Surrogate-model predictions

hexagonal Ti2AlC(0001)/triclinic CaGe2O5(010) by ML-predicted r2SCAN+rVV10 (remark: this method failed a lab check: work of separation) -> work of separation 2.8 J/m²
hexagonal NbN(10-10)/tetragonal CuGaTe2(110) by ML-predicted r2SCAN+rVV10 (remark: this method failed a lab check: work of separation) -> work of separation 0.5 J/m²
Fm-3m PtSn2(111) on Fd-3m C(111) by ML-predicted r2SCAN+rVV10 (remark: this method failed a lab check: work of separation) -> work of separation 2.6 J/m²
cubic CoAl(110)/trigonal CaI2(0001) by ML-predicted r2SCAN+rVV10 (remark: this method failed a lab check: work of separation) -> work of separation 0.2 J/m²
fluorite-type NiSi2(111)/cubic SrMg(111) by ML-predicted r2SCAN+rVV10 -> work of separation 2.2 J/m²
C2/m Ni3Sn4(100) on Fm-3m Pd(100) by ML-predicted r2SCAN+rVV10 -> work of separation 3.5 J/m²
trigonal Ta2C(01-11)/tetragonal Y2BiO2(001) by ML-predicted r2SCAN+rVV10 -> work of separation 2.3 J/m²
cubic LaPt2(111)/trigonal La2O2S(0001) by ML-predicted r2SCAN+rVV10 (remark: this method failed a lab check: work of separation) -> work of separation 1.2 J/m²
AlB2-type YSi2(10-11)/L-Mg2NF(101) by ML-predicted r2SCAN+rVV10 (remark: this method failed a lab check: work of separation) -> work of separation 1.2 J/m²
hexagonal ScTe(10-13)/fcc Al(100) by ML-predicted r2SCAN+rVV10 -> work of separation 1.7 J/m²
Pca21 HfO2(110) on Pnma P2O5(100) by ML-predicted r2SCAN+rVV10 -> work of separation 0.8 J/m²
Ni(001)/HfSiO4(101) stack by ML-predicted r2SCAN+rVV10 (remark: this method failed a lab check: a work of adhesion's change between two substrates) -> work of separation 1.5 J/m²
fcc Th(100)/hexagonal Ti5Si3(10-10) by ML-predicted r2SCAN+rVV10 -> work of separation 2.8 J/m²
rhombohedral RbLaS2(0001)/grossite CaAl4O7(110) by ML-predicted r2SCAN+rVV10 -> work of separation 0.6 J/m²
Fm-3m Pd(111) on Cmcm Fe3Al2Si4(010) by ML-predicted r2SCAN+rVV10 -> work of separation 4.4 J/m²
I41/amd Sn(110) on Cmcm ScGe(111) by ML-predicted r2SCAN+rVV10 -> work of separation 1.3 J/m²
P4/mbm Mo3B2(201) on Pa-3 ZnSe2(110) by ML-predicted r2SCAN+rVV10 (remark: this method failed a lab check: work of separation) -> work of separation 2.8 J/m²
Pm-3m TiRe(100) on R-3c LaCuO3(11-20) by ML-predicted r2SCAN+rVV10 -> work of separation 5.7 J/m²
cubic NiMnSb(111)/rhombohedral KYS2(0001) by ML-predicted r2SCAN+rVV10 (remark: this method failed a lab check: work of separation) -> work of separation 0.5 J/m²
AgMg(110)/TaC(110) stack by ML-predicted r2SCAN+rVV10 (remark: this method has passed no lab check, and failed one on pairs that react) -> work of separation 2.8 J/m²
cubic Co2MnSi(111)/orthorhombic Pd3Te2(110) by ML-predicted r2SCAN+rVV10 -> work of separation 3.1 J/m²
cubic Xe(100)/cubic SrTiO3(100) by ML-predicted r2SCAN+rVV10 -> work of separation 0.3 J/m²
L12 ScRh3(111)/tetragonal W5Si3(101) by ML-predicted r2SCAN+rVV10 -> work of separation 4.8 J/m²
delafossite PtCoO2(11-20)/tetragonal Ba2HfS4(110) by ML-predicted r2SCAN+rVV10 (remark: this method failed a lab check: work of separation) -> work of separation 1.5 J/m²
tetragonal CuInSe2(110)/cubic CaS(100) by ML-predicted r2SCAN+rVV10 -> work of separation 0.6 J/m²
P4/mmm PdHg(110) on F-43m GaP(110) by ML-predicted r2SCAN+rVV10 (remark: this method failed a lab check: work of separation) -> work of separation 1.2 J/m²
rhombohedral KPrS2(10-14)/rhombohedral KSmS2(10-14) by ML-predicted r2SCAN+rVV10 -> work of separation 1 J/m²
rhombohedral NaScO2(0001)/monoclinic Nb2O5(100) by ML-predicted r2SCAN+rVV10 -> work of separation 0.7 J/m²
cubic Ir(100)/tetragonal FeGa3(001) by ML-predicted r2SCAN+rVV10 (remark: this method failed a lab check: work of separation) -> work of separation 4.5 J/m²
orthorhombic Ag3PS4(100)/orthorhombic BaH2(001) by ML-predicted r2SCAN+rVV10 -> work of separation 1.1 J/m²
I4/mmm TiAl3(001) on Pm-3m RuAl(100) by ML-predicted r2SCAN+rVV10 -> work of separation 5.7 J/m²
cubic ScPd3(111)/rhombohedral RhF3(0001) by ML-predicted r2SCAN+rVV10 (remark: this method failed a lab check: work of separation) -> work of separation 3.2 J/m²